These notes report only estimates from a machine-learned model of what the named methods would give, not calculations or measurements. Some random noise has been added.

Entry for an interface between amorphous Ga0.7La0.3O1.5 and Si(100) containing interstitial Mn (remark: an idealized interface; a learned potential made the glass): ML-r2SCAN segregation energy (final minus initial energy as the dopant leaves the semiconductor interior for the best interface site) = 0.4 eV.
Our ML-r²SCAN+rVV10 estimate of the relaxed separation work (lower of the values for leaving the impurity on the film or on the substrate) for LiF(001) (rock salt type) coated with Al(111), with B at 9.2 atoms per nm² at the boundary (remark: this method failed a lab check: a work of adhesion's change between two substrates) is 0.3 J/m^2.
We consider the defect in diamond cubic Si made by adding one Sc atom in an interstitial position to the vacancy-dopant cluster SV (remark: all defects neutral), for which the ML-HSE06 stepwise interstitial binding energy is 3.84 eV.
The value we adopt for the ML-r2SCAN bulk-to-interface transfer energy (dopant energy at the best interface site minus that in the semiconductor) of a single Be atom replacing Si at an interface site in the amorphous CaO/Si(100) stack (remark: an idealized interface; a learned potential made the glass) is -0.9 eV.
For the segregation energy (negative when the best interface site is more stable than a site inside the semiconductor) of an interstitial W atom located at the Ge(100)/Hf2Ni boundary (remark: an idealized interface), ML-r2SCAN yields -3.2 eV.
If you need the work of separation after relaxation for the interface between Ir(111) and La2O3(0001) (A-type sesquioxide type) containing 7.5e14 F atoms per square centimetre (remark: this method failed a lab check: a work of adhesion's change between two substrates), ML-r²SCAN+rVV10 gives 1.8 J/m^2.
What does ML-HSE06 give for the binding energy for neutral defects (> 0 is attractive) of the Se$_\text{O}$–S$_\text{O}$ center in θ-Al$_2$O$_3$ (C2/m)? about -1.0 eV.
Based on ML-HSE06, the association energy for neutral defects (positive if bound) for Na on Si's site next to interstitial Ag in HfSiO4 (I41/amd) is estimated at about 7.7 eV.
For a pair made of a Pt interstitial defect and Ta at the Ge position in zinc blende Si0.5Ge0.5 (ordered alloy phase), ML-HSE06 gives the binding energy of the complex for neutral defects (isolated defects minus complex) as 2.51 eV.
[ML-HSE06] The binding energy E_b (positive means attraction) for neutral pair from neutral constituents for a complex of B at a substitutional site and an interstitial Au atom in Ge is about 0.4 eV.
The table lists the ML-r2SCAN energy of segregation (dopant at the optimal interface site minus dopant in the semiconductor) for Te substituting for Si at the junction of PdSi and SiGe(110) (remark: an idealized interface) as -2.14 eV.
Evaluating the complex binding energy (> 0 is attractive) for neutral defects for Na on Si's site next to O on Si's site in diamond cubic Si (Fd-3m) with ML-HSE06 gives about 3.5 eV.
With ML-HSE06, the pair binding energy (neutral defects, positive if bound) for a pair made of an Au dopant on a Ga site and a Ge dopant on a Ga site in zinc-blende gallium antimonide (F-43m, No. 216) is 1.21 eV.
Our ML-r2SCAN estimate of the work of separation after relaxation for Ag(001) on PdCoO2(01-12) (delafossite type) with B at 0.80 monolayer coverage where the two meet (remark: not checked against measurements) is 0.3 J/m^2.
With ML-HSE06, the binding energy Eb (neutral pair from neutral constituents, positive if bound) for a Fe_Si-O_i pair in zinc-blende GeSi (F-43m, an ordered alloy) is 0.5 eV.
ML-HSE06 predicts the binding energy (positive if they attract) (between neutral defects) for the complex formed by hafnium on the boron site and calcium on the boron site (HfB–CaB) in c-BN to be 3.40 eV.
If you need the dopant segregation energy for one Sc atom in an interstitial position at the interface of Ge(110) with an overlayer of Mo (remark: an idealized interface), ML-r2SCAN gives about -2.21 eV.
